Estimated by a model fitted to DFT

Calculations on a pair made of a Zn-on-Al substitution and Be in an interstitial position in α-aluminum(III) oxide in R$\bar{3}$c with ML-predicted HSE06 hybrid DFT yield an E$_{bind}$ ((Zn$_{Al}$-Be$_{i}$) (q = +2) formed from Zn$_{Al}$ (q = 0) + Be$_{i}$ (q = +2), positive means attraction) of 0.42 eV.
Calculations on a pair made of a Be-on-C substitution and a S-on-C substitution in 4H-carborundum with surrogate HSE06 hybrid DFT yield an E$_{bind}$ ((Be$_{C}$-S$_{C}$) (q = +1) formed from Be$_{C}$ (q = -1) + S$_{C}$ (q = +2), positive means attraction) of 1.29 eV.